README: all listed values are machine-learned estimates of what the stated method would give and should not be cited as calculations or measurements. Some random noise has been added.

In surrogate DFT-r2SCAN, the segregation energy (negative when the best interface site is more stable than a site inside the semiconductor) associated with aluminum on a host lattice site sitting between the amorphous Y0.8Ta0.2O1.7 film and the SiGe3(001) surface (remark: an idealized interface; a learned potential made the glass) is about -0.1 eV.
According to surrogate DFT-r2SCAN, the dopant segregation energy (positive if the dopant prefers the semiconductor interior to every interface site) for a substitutional gallium atom in the interfacial region of CuS2/Si(001) (remark: an idealized interface) equals -0.9 eV.
Surrogate DFT-r2SCAN predicts the interfacial segregation energy (energy at the preferred interface site, taking the semiconductor interior as zero) for Ag on SiGe(001) with one boron atom in place of a host Si atom at the interface (remark: an idealized interface) to be 0.4 eV.
Next is a single carbon interstitial at the junction of Ga (α-gallium) and Si(001) (remark: an idealized interface), where surrogate DFT-r2SCAN puts the best-site segregation energy at -1.7 eV.
Result for the indium-on-Si substitution at the interface of Si(001) with an overlayer of amorphous Zr0.7La0.3O1.85 (remark: an idealized interface; a learned potential made the glass), surrogate DFT-r2SCAN level, segregation energy (negative when the best interface site is more stable than a site inside the semiconductor): 0.24 eV.
Surrogate DFT-r2SCAN | fluorine at an interstitial site at the interface of HfGe (FeB type) on Si(001) (remark: an idealized interface) | interface segregation energy (lowest-energy interface site minus semiconductor bulk site) | -2.20 eV
In surrogate DFT-r2SCAN, the interfacial dopant segregation energy associated with phosphorus substituting for Ge at the plane of contact between Cr (bcc) and Ge(111) (remark: an idealized interface) is -2.0 eV.
Surrogate DFT-r2SCAN puts the segregation energy (negative when the best interface site is more stable than a site inside the semiconductor) for one arsenic atom in place of a host Si atom at the SiGe3(001) face beneath a layer of amorphous Y0.9Hf0.1O1.55 (remark: an idealized interface; a learned potential made the glass) at -0.5 eV.
Surrogate DFT-r2SCAN puts the segregation energy (energy change on moving the dopant from inside the semiconductor to its most stable interface site) for the Y/Ge(111) interface with the nitrogen interstitial (remark: an idealized interface) at about -3.1 eV.
The surrogate DFT-r2SCAN result for the best-site segregation energy (interface minus semiconductor interior) of an interstitial palladium atom at the Ni2In3/Si(001) interface (remark: an idealized interface) is -1.56 eV.
For an interface between Zr5Ge3 and Si(001) containing a single tin atom replacing Si (remark: an idealized interface), the surrogate DFT-r2SCAN interface segregation energy (lowest-energy interface site minus semiconductor bulk site) is about -0.66 eV.
Within the surrogate DFT-r2SCAN approximation, the segregation energy for the Nb_i defect at the boundary between Ge(001) and a film of amorphous Al0.8Y0.2O1.5 (remark: an idealized interface; a learned potential made the glass) takes the value -2.82 eV.
The dopant segregation energy (positive if the dopant prefers the semiconductor interior to every interface site) for gallium on a host lattice site where Pt2Ge meets Si(001) (remark: an idealized interface), according to surrogate DFT-r2SCAN, is -0.8 eV.
For reference, the surrogate DFT-r2SCAN interface segregation energy for one tungsten atom in an interstitial position sitting between the Hf5Si3 (Mn5Si3 type) film and the Ge(001) surface (remark: an idealized interface) is -2.5 eV.
In the case of the manganese interstitial at the interface that Si(001) forms with amorphous Hf2La2O7 (remark: an idealized interface; a learned potential made the glass), the best-site segregation energy from surrogate DFT-r2SCAN is 0.0 eV.
The table lists the surrogate DFT-r2SCAN segregation energy (energy change on moving the dopant from inside the semiconductor to its most stable interface site) for interstitial hydrogen at the buried interface of RhGa-covered Si(001) (remark: an idealized interface) as -1.3 eV.
The table lists the surrogate DFT-r2SCAN solute segregation energy (energy with the dopant at its preferred interface site less that with it in the semiconductor) for gallium on the Si sublattice at the buried interface of Mo2C (ζ-Fe2N type)-covered SiGe(001) (remark: an idealized interface) as -0.36 eV.
